Machine-learning estimates, not calculations

## bixbyite indium sesquioxide in Ia-3, no. 206, Ca-vacancy pair (Ca_{In}–V_{O})
ML-estimated HSE06 results
E_bind (energy released on pairing) for Ca_{In}^0 + V_{O}^+2 → (Ca_{In}–V_{O})^+2: 0.47 eV

## ruthenium metal, migration of the W_{Ru}–V_{Ru} pair
ML-r2SCAN results
migration barrier: 2.46 eV

## HfZrO4 in Pc, interstitial Co next to interstitial K, an ordered alloy
surrogate HSE06 results
remark: shallow levels aren't counted
charge-state transition level (+1/+2) referenced to the VBM: 4.09 eV

## rocksalt tantalum monocarbide, migration of the Sn_{Ta}–V_{Ta} pair
ML-estimated r2SCAN results
migration barrier: 4.81 eV

## zinc(II) oxide, Ag-La pair (Ag_{Zn}–La_{Zn})
ML-HSE06 results
E_bind (energy released on pairing) for Ag_{Zn}^-1 + La_{Zn}^+1 → (Ag_{Zn}–La_{Zn})^0: 0.54 eV

## monoclinic hafnium dioxide in P21/c, no. 14, Mn-Y pair (Mn_{Hf}–Y_{Hf})
ML-predicted HSE06 results
E_bind (energy released on pairing) for Fermi level at the host's own trapped hole's level: 0.24 eV

## α-quartz silicon dioxide, complex of substitutional Y on the Si site and the vanadium interstitial
estimated HSE06 results
E_bind (energy released on pairing) for Y_{Si}^0 + vanadium_{i}^+2 → (Y_{Si}–vanadium_{i})^+2: 1.54 eV

## magnesia, Nb-Sc pair (Nb_{Mg}–Sc_{Mg})
surrogate HSE06 results
E_bind (energy released on pairing) for Nb_{Mg}^+1 + Sc_{Mg}^+1 → (Nb_{Mg}–Sc_{Mg})^+2: -0.29 eV

## beta-trisilicon tetranitride, Cd-P pair (Cd_{Si}–P_{Si})
ML-HSE06 results
E_bind (energy released on pairing) for Cd_{Si}^-2 + P_{Si}^-1 → (Cd_{Si}–P_{Si})^-3: -0.34 eV

## cubic scandium(III) oxide, C-Fe pair (C_{i}–Fe_{i})
ML-HSE06 results
E_bind (energy released on pairing) for C_{i}^+4 + Fe_{i}^+1 → (C_{i}–Fe_{i})^+5: -0.85 eV

## rutile (titania), Y-Fe pair (Y_{Ti}–Fe_{i})
surrogate HSE06 results
E_bind (energy released on pairing) for Y_{Ti}^-1 + Fe_{i}^0 → (Y_{Ti}–Fe_{i})^-1: 0.13 eV

## beta-gallia in C2/m, no. 12, Ca-Si pair (Ca_{Ga}–Si_{Ga})
surrogate HSE06 results
E_bind (energy released on pairing) for neutral pair from neutral constituents: 3.98 eV

## 3C-SiC in F-43m, C on Si's site next to Cl on C's site
estimated HSE06 results
remark: shallow levels aren't counted
charge-state transition level (+2/+3) referenced to the VBM: 0.62 eV

## h-boron nitride, O-Y pair (O_{N}–Y_{B})
estimated HSE06 results
remark: shallow levels aren't counted
charge-state transition level (−1/0) referenced to the VBM: 5.05 eV

## zinc-blende GaAs in F-43m, Lu on Ga's site next to interstitial N
ML-predicted HSE06 results
E_bind (energy released on pairing) for Lu_{Ga}^0 + N_{i}^-1 → (Lu_{Ga}–N_{i})^-1: 0.42 eV

## gallium(III) nitride, Y-H pair (Y_{Ga}–H_{i})
estimated HSE06 results
remark: shallow levels aren't counted
charge-state transition level (−1/+1) referenced to the VBM: 2.83 eV